Q: What does ML-r2SCAN+rVV10 give for an Au(111)/PtSi(111) stack (remark: this method failed a lab check)?
A: The ideal work of separation is 2.25 J/m².

Q: What does ML-r2SCAN meta-GGA give for the (111) facet of BaY$_2$TiO$_6$ [Cmc2$_1$] (from the bulk band edges)?
A: The ionization energy is 5.46 eV.

Task: estimate the ML-HSE06, on the structure from r2SCAN+rVV10 result for C$_3$O$_6$Br$_8$ [Pbam].
Answer: HSE06 electronic dielectric constant 3.11

Q: What does an ML model of the study of adsorption in HSE06 (starting from r2SCAN+rVV10's structures) give for the (100) facet of Fe$_{15}$O$_{16}$ [C2/m]?
A: The E$_{ad}$ of S using HSE06 is -0.29 eV.